Machine-learning estimates, not calculations

* monoclinic zirconia, O_i-Y_Zr associate: ML-estimated HSE (remark: shallow levels aren't counted) double donor level (2+/+) above Ev 0.43 eV
* HfO2 (hafnium oxide) (space group Pca2_1), Ti_Hf-I_O associate: ML-HSE binding energy of the complex (I_O³⁺ + Ti_Hf²⁺ → (I_O–Ti_Hf)⁵⁺, > 0 is attractive) 1.4 eV
* C (carbon) (space group Fd-3m), W hopping between interstitial positions, diamond-cubic, q = +2: estimated HSE migration barrier 3.44 eV
* InP (indium phosphide) (space group F-43m), vacancy-mediated Na diffusion on the In sublattice, zinc-blende, q = -5: ML-r²SCAN migration barrier 1.69 eV
* monoclinic gallium oxide, La_Ga-Ba_Ga associate: estimated HSE (remark: shallow levels aren't counted) acceptor level (0/-) above Ev 1.34 eV
* wurtzite AlN (space group P63mc), S on N's site next to Y on Al's site: estimated HSE binding energy of the complex (Fermi energy at mid-gap, > 0 is attractive) -0.08 eV
* SiC (silicon carbide) (space group F-43m), As hopping between interstitial positions, 3C, q = 0: ML-predicted r²SCAN migration barrier 1.64 eV
* diamond-cubic germanium, Si_Ge-K_Ge associate: ML-predicted HSE (remark: shallow levels aren't counted) donor level (+/0) above Ev 0.21 eV
* wurtzite zinc oxide (space group P6_3mc), Y_Zn-Hf_Zn associate: surrogate HSE binding energy of the complex (Hf_Zn²⁺ + Y_Zn⁺ → (Hf_Zn–Y_Zn)³⁺, > 0 is attractive) -0.83 eV
* β-silicon nitride, P_Si-La_Si associate: surrogate HSE binding energy of the complex (La_Si⁻ + P_Si⁻ → (La_Si–P_Si)²⁻, > 0 is attractive) 0.28 eV
* ordered Hf0.5Zr0.5O2 (space group Pc), Sr_Zr-La_Hf associate, ordered mixed crystal: estimated HSE (remark: shallow levels aren't counted) donor level (+/0) above Ev 0.62 eV
* alpha-Al2O3 (space group R-3c), Be on Al's site next to Te on O's site: ML-estimated HSE binding energy of the complex (neutral defects, > 0 is attractive) 2.62 eV
* antiferrodistortive strontium titanate, V_O-N_O associate: surrogate HSE (remark: shallow levels aren't counted) transition level (4+/+) above Ev 1.56 eV
* low quartz (silica), Ge_Si-Fe_Si associate: ML-estimated HSE binding energy of the complex (Fermi energy at mid-gap, > 0 is attractive) 0.01 eV
* ZrSiO4 (zirconium silicate) (space group I4_1/amd), Sn hopping between interstitial positions, zircon-type, q = +4: surrogate r²SCAN migration barrier 1.29 eV
* silicon-I, Ni_i-C_i associate: ML-predicted HSE binding energy of the complex (Fermi energy at the valence band edge, > 0 is attractive) 0.73 eV